Estimates, from a fitted model

Columns: ML-estimated linear thermal expansion coefficient [ppm/°C]; ML-estimated bulk modulus [GPa]; ML-estimated Debye temperature [kelvins]
Sr$_3$ZrReO$_7$ | 9.1 140 449
Li$_2$Nb$_2$Al$_2$Ge$_4$O$_{17}$ | 4.4 90 485
Ca$_2$Ta$_9$Pr$_3$PdO$_{30}$ | 6.3 180 439
SbTeBr5 | 29.7 11 122
Zn0.4Fe1.6O0.636Ge0.204 | 12.3 150 400
SeF$_4$ (space group P2$_1$2$_1$2$_1$, No. 19) | 35.2 11 186
KGa(SiO3)2 | 9.6 75 533
Hf$_2$BSe | 8.0 160 339